Predictions of a model fitted to DFT

When a Cu₆P(102̄) slab in P2₁/m is calculated with an ML model of the study of adsorption in HSE06 (starting from r2SCAN+rVV10's structures), the adsorption energy E_ads of CO calculated with the HSE06 hybrid functional is -0.7 eV. When O vacancy in Ra5Nb4O15 in P-3m1 is calculated with ML-HSE06 (remark: further charges may be stable), the trap level E_t − E_v (1+/0) is 4.0 eV. When Ta₂Tc₃Cu₃Se₈ in R3m is calculated with ML-r2SCAN, the average lattice thermal conductivity κ_L at 300 K without isotope scattering (Boltzmann transport equation, r2SCAN) is 3.0 W/(m K). We ran ML-r2SCAN+rVV10 on P2H9AgN2O2 in P21/c and found that its effective hole mass is 2.2 m_0.